# Surrogate-model predictions (not first-principles results)

With ML-r2SCAN+rVV10 shifted to the HSE06 gap, we obtain for C₁₀H₁₅N₉Cd (P-1, no. 2) a limiting efficiency of a 0.5-micrometre-thick solar cell based on the direct absorption spectrum of 0.1 %.

Calculations on YV3O9 (C2221) with ML-r2SCAN shifted to the HSE06 gap yield a limiting efficiency of a 0.5-micrometre-thick solar cell based on the direct absorption spectrum of 0.0 %.

With ML-r2SCAN shifted to the HSE06 gap, we obtain for SmGdCl2O4 (P-3m1) a limiting efficiency of a 0.5-micrometre-thick solar cell based on the direct absorption spectrum of 0.0 %.

With ML-r2SCAN shifted to the HSE06 gap, we obtain for SrAl₂GeO₆ (P312, no. 149) a limiting efficiency of a 0.5-micrometre-thick solar cell based on the direct absorption spectrum of 0.0 %.

With ML-r2SCAN shifted to the HSE06 gap, we obtain for fergusonite dysprosium niobate a limiting efficiency of a 0.5-micrometre-thick solar cell based on the direct absorption spectrum of 0.0 %.

With ML-r2SCAN+rVV10 shifted to the HSE06 gap, we obtain for C₁₁H₁₂I₂O₄S (P4/mmm, no. 123) a limiting efficiency of a 0.5-micrometre-thick solar cell based on the direct absorption spectrum of 0.4 %.

With ML-r2SCAN shifted to the HSE06 gap, we obtain for MnGa₂F₈ (Pm, no. 6) a limiting efficiency of a 0.5-micrometre-thick solar cell based on the direct absorption spectrum of 0.1 %.

With ML-r2SCAN shifted to the HSE06 gap, we obtain for Zr(AsO₄)F (C2/m, no. 12) a limiting efficiency of a 0.5-micrometre-thick solar cell based on the direct absorption spectrum of 0.0 %.

Calculations on FrNaSbF8 (P-1) with ML-r2SCAN shifted to the HSE06 gap yield a limiting efficiency of a 0.5-micrometre-thick solar cell based on the direct absorption spectrum of 0.3 %.

With ML-r2SCAN shifted to the HSE06 gap, we obtain for calcium magnesium oxide (Pmmn, no. 59) a limiting efficiency of a 0.5-micrometre-thick solar cell based on the direct absorption spectrum of 0.0 %.

With ML-r2SCAN+rVV10 shifted to the HSE06 gap, we obtain for C₂₁H₁₅NS₂ (P-1, no. 2) a limiting efficiency of a 0.5-micrometre-thick solar cell based on the direct absorption spectrum of 4.9 %.

Calculations on PdSe₆Br₂ (P-1, no. 2) with ML-r2SCAN+rVV10 shifted to the HSE06 gap yield a limiting efficiency of a 0.5-micrometre-thick solar cell based on the direct absorption spectrum of 20.6 %.

Calculations on K₂CrAsSe₄ (P2/m, no. 10) with ML-r2SCAN shifted to the HSE06 gap yield a limiting efficiency of a 0.5-micrometre-thick solar cell based on the direct absorption spectrum of 19.6 %.

Calculations on Sr3PuPo2F6 (P63mc) with ML-r2SCAN+rVV10 shifted to the HSE06 gap yield a limiting efficiency of a 0.5-micrometre-thick solar cell based on the direct absorption spectrum of 21.0 %.

Calculations on Tl₂TeI₂Br₄ (I4/m, no. 87) with ML-r2SCAN shifted to the HSE06 gap + spin-orbit coupling yield a limiting efficiency of a 0.5-micrometre-thick solar cell based on the direct absorption spectrum of 14.1 %.

Calculations on RaSi₄O₉ (P-6c2, no. 188) with ML-r2SCAN shifted to the HSE06 gap yield a limiting efficiency of a 0.5-micrometre-thick solar cell based on the direct absorption spectrum of 0.0 %.